Estimates, from a fitted model

# ML-estimated Debye temperature Θ_D [kelvin]; ML-estimated shear modulus [GPa]
Si2Te3RhSe2 180 15.3
Rh15Hf2S15 330 57
Ru3Li (Imm2) 410 90
CrYSb 270 39.8
Zr0.44Hf0.56 240 45.1
HfS1.8Se0.2 230 27.3
SiFe4Ni (P4/mcc) 440 74
PtAs 200 34.1
Cu0.8Co0.2Se2 (Pa-3) 260 27.5
CrZr10As5 310 67
SrP3Pd 320 36.5
Tm2.27Ca2.73Ge4 290 42.8
Ni3TlRb2 140 11.5
BaMnSe3 (P21/c) 200 18.6
MoHf2 220 44.8
GdZn3Sb4O12 350 40.6
Mg2NiIn 290 30.5
Na0.03Li0.12Mg0.7Al0.15O2 680 58
Ca0.57Sr0.43Co1.9As2 270 41.7
Be2Mo 740 150
DyLiS2 310 31.8
NdAgP2 320 47.8
Zr2B5 900 218
Sn8Sb6Se11S6 190 17.5
Mo5P0.35B2.65 540 152
Cs2H4Sn 140 6.1
YLaSSeO 280 38.6
Sn4Ga4Al3 240 25.0
Au2Cd3Si3O12 350 44.3
TiGeIr2 260 77
SnNi2Fe 270 41.0
Sr2CuTe0.24W0.76O6 (I4/m) 370 57